Estimated by a model fitted to DFT

compound, symmetry, system, functional, remark, result
beta-carborundum, -, Co-for-C substitution next to a N interstitial (Co_C–N_i), ML-predicted hybrid DFT (HSE06), shallow levels aren't counted, (+/0) thermodynamic transition level above the valence band edge 1 eV
zinc-blende GaSb, F-43m, Sc on Ga's site next to Zr on Ga's site, estimated hybrid DFT (HSE06), -, binding energy of the complex for Sc_Ga (q = 0) + Zr_Ga (q = +1) ⇌ (Sc_Ga–Zr_Ga) (q = +1) (positive means attraction) 0.04 eV
wurtzite zinc monoxide, No. 186, Na interstitial next to a Ni interstitial (Na_i–Ni_i), ML-hybrid DFT (HSE06), shallow levels aren't counted, (2+/+) thermodynamic transition level above the valence band edge 1.76 eV
low quartz (silicon(IV) oxide), -, Y-for-Si substitution next to an O interstitial (Y_Si–O_i), surrogate hybrid DFT (HSE06), -, binding energy of the complex for neutral pair from neutral constituents (positive means attraction) 1.9 eV
hafnium(IV) silicate (HfSiO4), No. 141, Al-for-Hf substitution next to an As-for-Hf substitution (AlHf–AsHf), surrogate hybrid DFT (HSE06), shallow levels aren't counted, (2+/+) thermodynamic transition level below the conduction band edge 7.18 eV
wurtzite AlN, P63mc, Ba on Al's site next to interstitial H, ML-estimated hybrid DFT (HSE06), -, binding energy of the complex for Ba_Al (q = -1) + H_i (q = +1) ⇌ (Ba_Al–H_i) (q = 0) (positive means attraction) 1.85 eV
rutile SnO2, P42/mnm, C on Sn's site next to Ca on Sn's site, surrogate hybrid DFT (HSE06), shallow levels aren't counted, (+/0) thermodynamic transition level above the valence band edge 0.65 eV
zinc-blende indium monophosphide, No. 216, Cl interstitial next to a H interstitial (Cl_i–H_i), ML-predicted hybrid DFT (HSE06), -, binding energy of the complex for Fermi level in the middle of the gap (positive means attraction) 0.61 eV
monoclinic zirconium oxide, -, Si-for-Zr substitution next to a Zn-for-Zr substitution (SiZr–ZnZr), surrogate hybrid DFT (HSE06), -, binding energy of the complex for Si_Zr (q = +1) + Zn_Zr (q = 0) ⇌ (Si_Zr–Zn_Zr) (q = +1) (positive means attraction) 0.96 eV
BAs, F-43m, "Cu migration by the vacancy mechanism, zinc-blende, on B's site, paired with a vacancy of B, charge +1", surrogate DFT (r2SCAN), -, migration barrier 3.04 eV
2H-WS2, P63/mmc, B on W's site next to Ti on W's site, ML-predicted hybrid DFT (HSE06), shallow levels aren't counted, (2−/3−) thermodynamic transition level above the valence band edge 1.25 eV
ZB gallium monoarsenide, -, Cd-for-Ga substitution next to a Zr-for-Ga substitution (CdGa–ZrGa), ML-hybrid DFT (HSE06), -, binding energy of the complex for Cd_Ga (q = -1) + Zr_Ga (q = +1) ⇌ (Cd_Ga–Zr_Ga) (q = 0) (positive means attraction) 0.31 eV
ordered Hf0.5Zr0.5O2, No. 7, "N-for-O substitution next to a Si-for-Zr substitution (NO–SiZr), ordered alloy", surrogate hybrid DFT (HSE06), -, binding energy of the complex for N_O (q = +5) + Si_Zr (q = 0) ⇌ (N_O–Si_Zr) (q = +5) (positive means attraction) 2.69 eV
monoclinic hafnium dioxide, -, C interstitial next to a Ni interstitial (C_i–Ni_i), ML-predicted hybrid DFT (HSE06), shallow levels aren't counted, (4+/2+) thermodynamic transition level below the conduction band edge 3 eV
tetragonal strontium titanium oxide, No. 140, "Sc diffusing interstitially, q=+3", ML-estimated DFT (r2SCAN), -, migration barrier 1.53 eV
cuprite dicopper oxide, No. 224, "Ga diffusing interstitially, q=+3", estimated hybrid DFT (HSE06), -, migration barrier 0.61 eV
diamond-cubic Ge, Fd-3m, Co on Ge's site next to interstitial C, ML-hybrid DFT (HSE06), -, binding energy of the complex for Co_Ge (q = 0) + C_i (q = 0) ⇌ (Co_Ge–C_i) (q = 0) (positive means attraction) 1.03 eV
zinc-blende ZnTe, No. 216, "vacancy-assisted diffusion of substitutional Sn on Zn sites, q=0", surrogate DFT (r2SCAN), -, migration barrier 1.5 eV
zinc-blende gallium monophosphide, No. 216, Ca-for-Ga substitution next to a Mg-for-Ga substitution (CaGa–MgGa), ML-predicted hybrid DFT (HSE06), shallow levels aren't counted, (−/2−) thermodynamic transition level above the valence band edge 0.39 eV
sinoite (disilicon dinitride oxide), -, Ag-for-Si substitution next to a Ti-for-Si substitution (AgSi–TiSi), ML-predicted hybrid DFT (HSE06), -, binding energy of the complex for Ag_Si (q = -1) + Ti_Si (q = 0) ⇌ (Ag_Si–Ti_Si) (q = -1) (positive means attraction) 0.61 eV
bixbyite indium sesquioxide, -, C-for-O substitution next to a La-for-In substitution (CO–LaIn), ML-predicted hybrid DFT (HSE06), shallow levels aren't counted, (6+/4+) thermodynamic transition level above the valence band edge 1.45 eV
wurtzite gallium mononitride, No. 186, Fe-for-Ga substitution next to a Mo-for-Ga substitution (FeGa–MoGa), ML-predicted hybrid DFT (HSE06), shallow levels aren't counted, (3+/2+) thermodynamic transition level above the valence band edge 0.64 eV
ZnSe, F-43m, "Mn migration by the interstitial mechanism, zinc-blende, charge +2", ML-DFT (r2SCAN), -, migration barrier 0.57 eV
rhombohedral lanthanum aluminum oxide, No. 167, "Fe diffusing interstitially, q=+3", ML-DFT (r2SCAN), -, migration barrier 2.06 eV